Ni27 O30 Os2 in P-1, triclinic | ML-r2SCAN+U | hole mass 7.0 m_e
Au<sub>2</sub>O<sub>3</sub>(010) covered by CoGe(001), lattice match 3 | ML-r2SCAN+rVV10 (remark: this method failed a lab check) | work of separation 3.92 J/m²
Nb<sub>3</sub>Si<sub>2</sub>(110)/LaCuOSe(102) contact | ML-r2SCAN+rVV10 with HSE06 band edges (remark: this method failed a lab check) | electron barrier 1.25 eV
Ca1 O6 Pb2 Ra3 in P-3m1, trigonal, (01-11)-oriented surface | ML-DFT (r2SCAN) | ionization energy 3.61 eV
crystalline TiScC<sub>2</sub>/amorphous HfO<sub>2</sub> interface, interfacial oxygen 4.5 nm⁻² | ML-DFT (r2SCAN) (remark: a learned potential made the glass) | unrelaxed work of separation 3.99 J/m²
Ag1 Ga1 O8 Se2 in P-1, triclinic | ML-hybrid DFT (HSE06) | predicted band gap 3.23 eV
1L-GaTe/Cd(10-10) interface | ML-r2SCAN+rVV10 with HSE06 band edges (remark: this method failed a lab check) | electron barrier 0.53 eV
Cs6Rb6Bi4Te9Au12 in P63/mmc, (0001) surface | ML-r2SCAN+rVV10 | ionization energy 3.27 eV